At the ML-DFT-r2SCAN level, SrSc₂Pt₃ (space group No. 123) shows a plasma frequency of 5.64 eV. At the ML-r²SCAN+rVV10 level, In₆Ga₆Bi₄TeSe (space group No. 8) shows a plasma frequency of 2.47 eV. At the ML-r²SCAN+rVV10 level, CsHf₆Te₂ (space group No. 64) shows a plasma frequency of 2.30 eV. At the ML-DFT-r2SCAN level, KPdSn₃ (space group No. 62) shows a plasma frequency of 3.51 eV. At the ML-r²SCAN, from the Fermi surface level, La3TmZn4Au2 (space group R3m) shows a ⟨ħω_p⟩ of 3.08 eV. According to ML-DFT-r2SCAN, VIr₆Cu₂ (space group No. 189) has a plasma frequency of 3.92 eV. At the ML-DFT-r2SCAN level, Nb₁₈Sb₃Ru₆W₂Au₃ (space group No. 156) shows a plasma frequency of 2.38 eV. At the ML-DFT-r2SCAN level, YScZr₂P₂ (space group No. 107) shows a plasma frequency of 3.31 eV. At the ML-DFT-r2SCAN level, IrPtGa4 (space group I41/amd) shows a plasma frequency of 6.82 eV. According to ML-r²SCAN+rVV10, CaPt (space group No. 12) has a plasma frequency of 3.40 eV. At the ML-DFT-r2SCAN level, Cr2ZnGe (space group I4/mmm) shows a plasma frequency of 3.36 eV. At the ML-DFT-r2SCAN level, Ti3TaCo (space group C2/m) shows a plasma frequency of 2.90 eV. At the ML-DFT-r2SCAN level, Sc₄Co₃Cu₁₆ (space group No. 123) shows a plasma frequency of 3.02 eV. At the ML model of the bands' velocities (r²SCAN, with PBEsol's spin-orbit correction) level, NaMgGe (space group No. 62) shows an unscreened plasma frequency ωp from the r²SCAN functional of 3.19 eV. At the ML-r²SCAN+rVV10 level, In2AsTe6 (space group C2/m) shows a plasma frequency of 2.55 eV. According to ML-DFT-r2SCAN, Sc₁₂In₅Cu₁₂Sb₃Pd₆ (space group No. 107) has a plasma frequency of 2.58 eV.